Estimated by a model fitted to DFT

Q: What does surrogate r2SCAN give for the 0 state of substitutional N on the C sublattice diffusing with a C vacancy in 3C-SiC?
A: The long-range migration barrier is 3.82 eV.

Task: estimate the estimated HSE06 result for Te occupying one O site in the first coordination shell of Hf occupying one Si site in α-quartz SiO2.
Answer: complex binding energy with E_F at the valence band's top 2.74 eV

Task: estimate the ML-estimated HSE06 result for the first-neighbour pair formed by the Ge_Al substitutional defect and substitutional Te on the N site in wurtzite AlN (remark: shallow levels aren't counted).
Answer: +2/0 level relative to the VBM 3.77 eV

Task: estimate the ML-estimated HSE06 result for Li replacing a Ga atom next to Y substituting for Ga in hexagonal GaN.
Answer: binding energy (positive if they attract) (between neutral defects) 0.35 eV

Q: What does ML-HSE06 give for an interstitial F atom adjacent to the Zn_Al substitutional defect in α-Al2O3?
A: The association energy for Zn_Al(-1) + F_i(-1) → Zn_Al–F_i(-2) is -0.23 eV.

Task: estimate the estimated r²SCAN result for vanadium migration by the interstitial mechanism in InGaZnO4 in P2/m (ordered crystalline, charge +5).
Answer: migration barrier 1.6 eV

Task: estimate the estimated r2SCAN result for Mg in interstitial configuration in charge state 0 in hexagonal La2O3.
Answer: energy barrier for diffusion (excluding formation) 0.9 eV

Task: estimate the surrogate HSE06 result for Zn on In's site next to interstitial Co in bixbyite In2O3 in Ia-3.
Answer: binding energy for E_F pinned at the conduction band's bottom 0.87 eV

Task: estimate the ML-HSE06 result for the As_O-C_Ga pair in β-Ga2O3.
Answer: neutral-state association energy 3.77 eV

Q: What does ML-estimated HSE06 give for interstitial F beside In replacing an Y atom in cubic Y2O3 in Ia-3 (remark: shallow levels aren't counted)?
A: The energy of the +1/0 transition above the valence band top is 0.67 eV.

Q: What does ML-HSE06 give for Ge on C's site next to Pd on C's site in diamond (C)?
A: The binding energy in the neutral charge state is -0.22 eV.

Q: What does ML-HSE06 give for a complex of the Co interstitial and an interstitial Sn atom at nearest-neighbour separation in tetragonal rutile SnO2?
A: The reaction energy gain for Co_i(+1) + Sn_i(+2) + 2 e⁻ → Co_i–Sn_i(+1) is 0.35 eV.